Surrogate-model predictions (not first-principles results):

formula & symmetry & theory & Eg (r2SCAN+SOC) [eV] \\
\hline
PtGa5MnLa3O16 & R3m & ML-r2SCAN + SOC & 1.51 \\